Machine-learning estimates for materials that may not exist (not first-principles results).

Calculations on the Ta$_{2}$Ni/O-terminated diamond (100) interface with ML-r2SCAN with HSE06 band edges (remark: this method failed a lab check) yield an n-type barrier height of 3.00 eV.